We used a machine-learned model to estimate what the named method would give for every value below; these are not calculations or measurements. Some random noise has been added.

The value we adopt for the estimated HSE06 capture energy (drop in energy on adding one neutral interstitial to the neutral cluster) of an extra Na atom between lattice sites held at a vacancy with two Te on neighbouring lattice sites in Ge is 1.03 eV.
In the estimated HSE06 description of Si (Fd-3m) containing a single Co interstitial and the B interstitial as nearest neighbours, the binding energy (separated minus paired, all defects neutral) is 2.4 eV.
Result for a complex of substitutional Bi on the Si site and Y substituting for Ge at nearest-neighbour separation in SiGe, ordered as zinc blende (the real alloy is random), estimated HSE06 level, association energy (energy released on pairing, with all species neutral): about 2.61 eV.
With exchange and correlation described by estimated HSE06, the attachment energy (one extra neutral interstitial joining a neutral cluster, positive if bound) for the complex formed when the H interstitial joins the vacancy-dopant cluster SiV in germanium is 2.3 eV.
The estimated HSE06 number for the incremental interstitial binding energy of an interstitial W atom held at the vacancy-centred CV cluster in Ge (Fd-3m) (remark: all defects neutral) is 4.5 eV.
